Calculated results with some random noise added

Task: estimate the approximate r2SCAN result for migration of the F interstitial in ZrO₂ (P4₂/nmc) (tetragonal, -1 charge state) (remark: With this defect the whole of the smaller supercell can distort from the tetragonal structure, and fall in r2SCAN by 0.4 eV).
Answer: 3D migration barrier 0.99 eV

Task: estimate the approximate r2SCAN result for migration of the Be interstitial in InGaAs₂ (P-4m2) (ordered zinc-blende, +2 charge state).
Answer: ΔE_m for migration in the (0 0 1) plane 0.82 eV

Q: What does approximate r2SCAN give for migration of the Be interstitial in ZnTe (+2 charge state)?
A: The 3D migration barrier is 0.42 eV.

Task: estimate the approximate r2SCAN result for B migration by the interstitial mechanism in SiO2 (P3221) (α-quartz, charge -1) (remark: The r2SCAN search in the smaller supercell gave a path whose top lies 0.4 eV above this path's highest saddle in that same cell).
Answer: 3D migration barrier 2.33 eV

Task: estimate the approximate r2SCAN result for As migration by the interstitial mechanism in Al2O3 (C2/m) (θ-phase, charge -1).
Answer: migration barrier E_m in the [0 1 0] direction 0.05 eV

Q: What does approximate r2SCAN give for Rh-vacancy-assisted migration of Rh-site vanadium in Rh?
A: The 3D migration barrier is 1.78 eV.

Task: estimate the approximate HSE06 result for migration of the Ni interstitial in GeO₂ (P3₁21) (α-quartz, +1 charge state, unpaired electrons: 1).
Answer: migration barrier E_m in the [0 0 1] direction 0.57 eV

Task: estimate the approximate r2SCAN result for He migration by the interstitial mechanism in HfO2 (Pca21) (polar orthorhombic, charge 0).
Answer: migration barrier E_m in the [0 0 1] direction 1.27 eV